Approximate values: calculated results with some random noise added.

Approximate HSE06 puts the segregation energy (from the interior of Si) for H in an interfacial interstitial site of the Ge-on-Si(111) heterostructure (1.95×10¹⁴ atoms/cm²) at 0.04 eV.
As for diffusion of the As_{N}-V_{N} complex in β-trisilicon tetranitride (P63/m, No. 176, +1 charge state), the migration barrier (along [0 0 1]) with approximate r2SCAN comes out at 5.1 eV.
System: the complex formed by a Be-site vacancy and a Be-site vacancy in alpha-beryllium monoxide (remark: v_Be–v_Be(-3) may not be converged; v_Be–v_Be(-4) may not be converged; v_Be–v_Be can rearrange into a lower defect); functional: approximate r2SCAN; transition level above valence band (-3/-4): 3.15 eV.
The table lists the approximate r2SCAN+rVV10 (VASP, on a learned potential's structure, coarse mesh) segregation energy per defect for a Σ = 7 (123) CSL boundary in rhodium with H in interstice 1, S in interstice 3, the loose-site Rh atom replaced by H and the tight-site Rh atom replaced by P as about -0.6 eV.
Evaluating the energy relative to the main interface site (in place of N, in the second atomic layer of GaN) for interfacial N-site Sb in the AlN/GaN(0001) heterostructure (2.85×10¹⁴ atoms/cm²) with approximate HSE06 gives about -0.05 eV.
Entry for the B-on-Ga or B-on-In substitutional defect at the interface of In0.5Ga0.5P on (001) GaAs (1.56×10¹⁴ atoms/cm²): approximate r2SCAN shift of the band offsets (In0.5Ga0.5P less GaAs) = about -0.02 eV.
In the case of the complex formed by F replacing O and F replacing O in rutile tin(IV) oxide (P42/mnm, No. 136), the lowest energy found relative to the nearest pair (charge +2, 4.76 Å apart) from approximate r2SCAN is about 0.03 eV.
